These calculated values have been blurred a little, so none is exact

m-HfO$_2$, C$_{\mathrm{O}}$–Si$_{\mathrm{Hf}}$ center by approximate HSE => pairing energy (positive = bound) for C$_{\mathrm{O}}^{2-}$ + Si$_{\mathrm{Hf}}^{0}$ → (C$_{\mathrm{O}}$-Si$_{\mathrm{Hf}}$)$^{2-}$ 1.22 eV